According to ML-r2SCAN, Hf14ScCr21Sb2RhN7 [P2_1/m] (remark: probably metallic, and in good metals electrons carry most of the heat) has a κ_L,min of 1.06 W/m·K.

According to ML-r2SCAN, Mg2MnZn2As2O2 [I4/mmm] has a κ_L,min of 1.03 W/m·K.

According to ML-r2SCAN, BP3N6 [P21/c] has a κ_L,min of 2.98 W/m·K.

According to ML-r2SCAN, La2Au4InGe3 [Pm] (remark: probably metallic, and in good metals electrons carry most of the heat) has a κ_L,min of 0.503 W/m·K.

At the ML-r2SCAN level, HfRhGe2 [Cmcm] (remark: probably metallic, and in good metals electrons carry most of the heat) shows a κ_L,min of 0.676 W/m·K.

According to ML-r2SCAN+U, MgAl2V2SnF15 [P2/m] has a κ_L,min of 1.25 W/m·K.

At the ML-r2SCAN+rVV10 level, Bi4S3O3 [Pca2_1] shows a κ_L,min of 0.494 W/m·K.

At the ML-r2SCAN level, AgNiInF6 [P-31c] shows a κ_L,min of 0.670 W/m·K.